Machine-learning estimates, not calculations

Within estimated HSE06, Cr at an interstitial site directly beside the As-on-Si substitution in silicon (remark: shallow levels aren't counted) is found to have a +2/+1 level relative to the VBM of 0.61 eV.